# Neural-network predictions for possibly hypothetical materials (not calculations)

[ML-r2SCAN meta-GGA] Cd5Al2Si3O14 (space group C2/c): mean energy of the longitudinal polar phonons = 53.2 meV
[ML-r2SCAN+rVV10 and r2SCAN] Si2TeS6 (space group C2/m): mean energy of the longitudinal polar phonons = 30.6 meV
[ML-r2SCAN+rVV10 and r2SCAN] lanthanum(III) chloride (space group P63/m): mean energy of the longitudinal polar phonons = 31.2 meV
[ML-r2SCAN meta-GGA] Bi2Sr3O6 (space group P-1): mean energy of the longitudinal polar phonons = 44.6 meV
[ML-r2SCAN meta-GGA] CsCd(NO2)3 (space group P2/m): mean energy of the longitudinal polar phonons = 23.5 meV
[ML-r2SCAN+rVV10 and r2SCAN] K2Er2SiPbS8 (space group P212121): mean energy of the longitudinal polar phonons = 25.9 meV
[ML-r2SCAN meta-GGA] VTiO4 (space group C2/m): mean energy of the longitudinal polar phonons = 83.3 meV
[ML-r2SCAN meta-GGA] AmBaKO4 (space group I4mm): mean energy of the longitudinal polar phonons = 44.9 meV
[ML-r2SCAN+rVV10 and r2SCAN] Sn2TeS6 (space group C2/m): mean energy of the longitudinal polar phonons = 28.8 meV
[ML-r2SCAN meta-GGA] weberite-type TaY3O7 (space group C2221): mean energy of the longitudinal polar phonons = 70.3 meV
[ML-r2SCAN meta-GGA] Ta2La3O9 (space group P-1): mean energy of the longitudinal polar phonons = 60.2 meV
[ML-r2SCAN meta-GGA] MgAg2SiS4 (space group Pmn21): mean energy of the longitudinal polar phonons = 38.7 meV
[ML-r2SCAN meta-GGA] InBa2SbO6 (space group Fm-3m): mean energy of the longitudinal polar phonons = 55.4 meV
[ML-r2SCAN meta-GGA] CsTaP2O8 (space group C2/m): mean energy of the longitudinal polar phonons = 61.2 meV
[ML-r2SCAN meta-GGA] In2BaP2 (space group P63/mmc): mean energy of the longitudinal polar phonons = 32.1 meV
[ML-r2SCAN meta-GGA] Cr2BiNaO8 (space group I-4m2): mean energy of the longitudinal polar phonons = 41.3 meV
[ML-r2SCAN+rVV10 and r2SCAN] Ba3TeSO (space group Pm): mean energy of the longitudinal polar phonons = 27.9 meV
[ML-r2SCAN meta-GGA] DyBO3 (space group Pnma): mean energy of the longitudinal polar phonons = 60.8 meV
[ML-r2SCAN meta-GGA] ZnAl2SeS3 (space group P1): mean energy of the longitudinal polar phonons = 44.7 meV
[ML-r2SCAN meta-GGA] MgBi6O4(PO4)4 (space group P-1): mean energy of the longitudinal polar phonons = 50.0 meV
[ML-r2SCAN+rVV10 and r2SCAN] GaAuLa2Se5 (space group Cmc21): mean energy of the longitudinal polar phonons = 19.7 meV
[ML-r2SCAN meta-GGA] NH4In4IBr4 (space group P-4): mean energy of the longitudinal polar phonons = 15.9 meV
[ML-r2SCAN meta-GGA] SrBa2SeS6 (space group Fm-3m): mean energy of the longitudinal polar phonons = 21.6 meV
[ML-r2SCAN meta-GGA] Rb3PO4 (space group I-42m): mean energy of the longitudinal polar phonons = 33.7 meV
[ML-r2SCAN meta-GGA] Mg2Sb2O7 (space group Fd-3m): mean energy of the longitudinal polar phonons = 60.2 meV
[ML-r2SCAN+rVV10 and r2SCAN] DyCsTe2 (space group R-3m): mean energy of the longitudinal polar phonons = 18.2 meV
[ML-r2SCAN meta-GGA] Ba2Ga2O5 (space group Pnma): mean energy of the longitudinal polar phonons = 48.0 meV
[ML-r2SCAN meta-GGA] Mg2HfAc2SiN6 (space group Pbam): mean energy of the longitudinal polar phonons = 55.6 meV
[ML-r2SCAN+rVV10 and r2SCAN] BAlSe3 (space group Ama2): mean energy of the longitudinal polar phonons = 47.8 meV
[ML-r2SCAN meta-GGA] SrGe7P10 (space group P1): mean energy of the longitudinal polar phonons = 17.0 meV
[ML-r2SCAN meta-GGA] Si3N4 (space group P21/c): mean energy of the longitudinal polar phonons = 121.4 meV
[ML-r2SCAN meta-GGA] Sn2NbTi17RbO41 (space group Pmn21): mean energy of the longitudinal polar phonons = 81.0 meV